Machine-learning estimates, not calculations

When Al_i carrying total charge +3 in tetragonal SrTiO3 is calculated with ML-HSE06, the migration barrier is 0.86 eV.

When Zn_C with a neighbouring V_C in TaC (Fm-3m) (rock-salt) is calculated with ML-predicted r2SCAN, the migration enthalpy is 3.98 eV.